Properties predicted by machine learning for materials that may not exist

* non-crystalline La2O3–SiO2–HfO2 (56.2 mol% La2O3, 26.6 mol% SiO2, 17.2 mol% HfO2): ML-r²SCAN with HSE06's shift (remark: a learned potential made the glass; this method failed a lab check) estimated E_Tauc 5.4 eV
* non-crystalline SnO2–WO3–Al2O3–La2O3 (52.1 mol% SnO2, 29.6 mol% WO3, 11.2 mol% Al2O3, 7.1 mol% La2O3): ML-r²SCAN with HSE06's shift (remark: a learned potential made the glass; this method failed a lab check) estimated E_Tauc 4.0 eV
* non-crystalline SiO2–WO3 (86 mol% SiO2, 14 mol% WO3): ML-r²SCAN with HSE06's shift (remark: a learned potential made the glass; this method failed a lab check) estimated E_Tauc 5.0 eV
* amorphous Si77Zr16B7 oxynitride with 12% N: ML-r²SCAN with HSE06's shift (remark: a learned potential made the glass; this method failed a lab check) estimated E_Tauc 5.0 eV